Formula & Space group & Functional & Modulus of rigidity [GPa] \\
\hline
orthorhombic Ba2BeSb2 & Cmc21, #36 & ML-r2SCAN+rVV10 & 18.4 \\